Machine-learning estimates, not calculations

When the S_N substitutional defect next to the F interstitial in orthorhombic Si2N2O is calculated with ML-HSE06, the binding energy (positive if they attract) (S_N(+1) + F_i(-1) → S_N–F_i(0)) is 1.58 eV.

We ran surrogate HSE06 on Cd on Si's site next to Ga on Si's site in 3C-SiC (F-43m) and found that its equilibrium binding energy at the conduction band's bottom is -1.04 eV.

We ran ML-r2SCAN on Si_O–V_O pair carrying total charge -2 in hexagonal La2O3 and found that its migration barrier is 2.95 eV.

When mobile interstitial Ta carrying total charge +5 in Hf0.5Zr0.5O2 in hafnia's polar orthorhombic form, with Hf and Zr in alternate (001) planes is calculated with estimated HSE06, the migration barrier is 2.54 eV.

We ran ML-estimated HSE06 on the C_As-Re_Ga pair in zinc-blende GaAs (F-43m) (remark: shallow levels aren't counted) and found that its transition level above valence band (+1/0) is 0.56 eV.

We ran surrogate HSE06 on diffusing Cr interstitials with charge +1 in Al2O3 (corundum) and found that its migration energy is 2.9 eV.

We ran surrogate HSE06 on a nearest-neighbor pair of a Fe_i interstitial and an extra, interstitial Co atom in 2H-WSe2 and found that its equilibrium binding energy at mid-gap is -0.32 eV.

We ran surrogate HSE06 on the Li_i defect adjacent to an extra Ga atom between lattice sites in monoclinic Ga2O3 (remark: shallow levels aren't counted) and found that its thermodynamic charge transition level (+2/0) from the valence band is 4.13 eV.